Estimates, from a fitted model

ML-estimated ε_0:
CF3Pb: 19.4
Ba3Ti2MoO9: 59
NaDy2Br6Cl: 7.8
SrYCoO4: 15.5
Sr17Y16Zn8Pt4O57: 16.1
LiNiAsO4: 8.1
Y2LuCoO6: 14.5
TlTcO4: 13.0